# Surrogate-model predictions (not simulated directly)

Crystal, Functional, Remark, Energy of formation [eV atom⁻¹]
melt-quenched amorphous Al0.42Sr0.32K0.16Si0.1O1.23, ML-r2SCAN+rVV10, a learned potential made the glass, -3.11